Machine-learning estimates, not calculations

film of Hf(10-10) on tetragonal YSi2(001) by surrogate r2SCAN+rVV10 => work of separation 3.28 J/m²
I-42d AgGaSe2(110) on P4/nmm NaMgAs(101) by surrogate r2SCAN+rVV10 => work of separation 0.56 J/m²
I4/mcm SrS2(112) on I41/amd ThCl4(001) by surrogate r2SCAN+rVV10 => work of separation 0.53 J/m²
film of Sr2Nb2O7(010) on LiBr(100) by surrogate r2SCAN+rVV10 => work of separation 0.55 J/m²
film of Pt3Ge2(001) on Bi2O2S(110) by surrogate r2SCAN+rVV10 (remark: this method failed a lab check: work of separation) => work of separation 0.87 J/m²
Pm-3n Nb3Pt(100) on Pnma SrRuO3(010) by surrogate r2SCAN+rVV10 => work of separation 4.36 J/m²
film of SrMg(100) on InBr(010) by surrogate r2SCAN+rVV10 (remark: this method failed a lab check: work of separation) => work of separation 1.11 J/m²
I41/amd Zr9S2(001) on R-3m BaNiF6(10-10) by surrogate r2SCAN+rVV10 (remark: this method failed a lab check: work of separation) => work of separation 5.87 J/m²